Estimates, from a fitted model

Table. ML-estimated band gap energy [electronvolts].
Zn0.89Sn0.11S = 2.9
K1.92Na0.08ZrCl4Br2 = 3.6
NbK3S4 = 3.1
Cs2NaGaCl6 = 5.3
BaMg0.98Zn0.02F4 = 9.4
MgRhN3 = 1.5
Ti0.94Si0.06O2 = 3.3
Na0.3K0.7AsSe2 (space group Cc, No. 9) = 1.9
BaLa2NiWO8 = 3.0
Ba2Yb4V2Ir4O21 = 1.3
La3InGe0.5S6.65Se0.35 = 2.5
Rb0.9Li0.1Ta3Te2O12 = 3.9
Cs4CuSb1.5Bi0.5Cl12 = 1.3
Al4Si3 = 1.0
PrRb3I6 (space group Fm-3m) = 3.7
ScClO2 = 3.9
K3Si0.3In0.7Te3 = 2.0
Ga0.8Cd0.15Sb0.85Te0.2 = 0.75
La4VAg2Cl3O17 = 3.2
Ca0.05Hg0.95O = 2.3
Ba9SrTl6SnO21 = 2.2
As2FeTe = 0.38
EuGa2Te3.2S0.8 (space group Imma) = 1.4
Li0.0301Na0.9719Sc1.024Si1.979O6 = 6.9
Sr2MnTeS6 = 1.7
RbSe = 1.9
Ti3Cd2O8 = 3.2
P1.96As0.04O5 = 6.3
KSm2P5O16 = 7.3
Cs1.95Rb0.05O = 1.7
TiO1.88C0.12 = 2.3
PHg3S4Br = 2.6